Properties predicted by machine learning for possibly hypothetical materials (not first-principles results)

TlSe2Br6Cl10 (C2/c) by ML-r2SCAN+rVV10 → mh* 5.7 m_0
trigonal Ag2BaS2(0001)/monoclinic Zn3Mo2O9(001) heterojunction by ML-r2SCAN+rVV10 with HSE06 band edges → VBM of Ag2BaS2 relative to Zn3Mo2O9 1.60 eV
Pd(111) contact to 1L ZrSe3 by ML-r2SCAN+rVV10 with HSE06 band edges (remark: this method failed a lab check) → barrier height ΦBn 0.36 eV
LaRh2GaSn (110) (P4/nmm) by ML-DFT (r2SCAN) → work function 3.77 eV
CaPdGa6 (P4/mmm), (111) surface by ML-DFT-PBEsol → work function 4.07 eV
Au9Ag (001) (Pmmm) by an ML model of the study of adsorption in HSE06 (starting from r2SCAN's structures) → ΔE_ads(H2O) at the HSE06 level -0.20 eV
Co3RuRh2 (R32) by ML-DFT (r2SCAN) → free-carrier plasma frequency 4.37 eV
CaZnGaAs2 (R-3m), Zn on As's site by an ML model of the study of a defect (r2SCAN, against HSE06's band edges) (remark: further charges may be stable) → defect formation energy for a midgap Fermi level, minimized over the allowed atomic chemical potentials 1.80 eV
Rb2Si4O9 (C2/m), neutral v_Rb center, at the Rb-rich extreme by ML-DFT (r2SCAN) → E_form 5.56 eV
tetragonal CuAlS2(110)/scheelite CaWO4(001) heterojunction by ML-r2SCAN+rVV10 with HSE06 band edges → VBM of CuAlS2 relative to CaWO4 3.30 eV
ScPt/c-BN(001) by ML-DFT (r2SCAN) → interfacial energy σ 2.58 J/m2
In2Ga3Sn6P3 (01-18) (R3m) by an ML model of the study of adsorption in HSE06+D4 (starting from r2SCAN's structures) → adsorption energy ΔE_H calculated with HSE06+D4 -0.26 eV
TiNb2N3 (I4_1/amd) by ML-DFT (r2SCAN) → shear modulus μ 166 GPa
Y13ZrGe3As3S7 (Pm) by ML-rev-vdW-DF2 → formation energy from the elements -1.73 eV per atom
PdTi2S4 (001) (C2/m) by ML-DFT (r2SCAN) → surface energy per unit area 0.38 J/m2
interface between Pt(001) and Ta2C(01−11) (anti-CdI2 type) by ML-r2SCAN+rVV10 (remark: this method failed a lab check) → work of interfacial separation per unit area 5.07 J/m2
bcc Cr(110)/cubic SrTiO3(100) Schottky contact by ML-r2SCAN+rVV10 with HSE06 band edges (remark: this method failed a lab check) → barrier height ΦBn 0.21 eV
β-Al1.5In0.5O3/β-Al0.5In0.25Ga1.25O3 on β-AlGaO3(001) by an ML model of a dielectric-dependent hybrid + SOC (remark: this method failed a lab check) → VBM of β-Al1.5In0.5O3 relative to β-Al0.5In0.25Ga1.25O3 -0.29 eV
TiRe/GaP(100) by ML-r2SCAN with HSE06 band edges (remark: this method failed a lab check) → barrier height ΦBn 1.04 eV
Cu2FeGeSe3S (Cm) by ML-DFT (r2SCAN) → clamped-ion permittivity ε∞ computed with the r2SCAN functional 11.6
NaNi5Ge3 (I4/mmm), Ni/Na site exchange, charge: 0 by ML-DFT (r2SCAN) → energy cost of swapping two nearby atoms 2.28 eV
Ni3SiO5 (R-3), at a temperature of 300 K by ML-r2SCAN+U → κ_lat without phonon-isotope scattering 14.7 W/m·K
CaSO4 (Cmcm), Li on Ca's site by ML-r2SCAN with HSE06 band edges (remark: further charges may be stable) → (-/0) thermodynamic transition level above the valence band edge 1.69 eV
Ca4Ni8Sb6AsP (C2/c) by ML-DFT (r2SCAN) → formation energy from the elements -0.60 eV per atom
Li4In7AlGe4Sb4 (P2) by ML-r2SCAN+rVV10 → formation energy from the elements -0.26 eV per atom
Ca3Ir4Si4 (Immm) by ML-DFT (r2SCAN) → formation energy from the elements -0.89 eV per atom
Ta2Fe9Se16 (P-1) by ML-DFT-PBEsol → formation energy from the elements -0.40 eV per atom
Y2In16FeAu7 (I4/mmm), neutral v_In center, at the In-rich extreme by ML-DFT (r2SCAN) → E_form 0.77 eV
Na3Ca2AsN4 (P4/mcc) by ML-DFT (r2SCAN) → K0 66 GPa
Nb2SeCl7 (C2/m) by ML-r2SCAN+rVV10 → mh* 9.5 m_0
Ir(110) contact to 1L GeS by ML-r2SCAN+rVV10 with HSE06 band edges (remark: this method failed a lab check) → barrier height ΦBn 0.91 eV
CrVO4-type AlPO4, P_Al center by ML-hybrid DFT (HSE06) (remark: further charges may be stable) → (-/0) thermodynamic transition level above the valence band edge 6.34 eV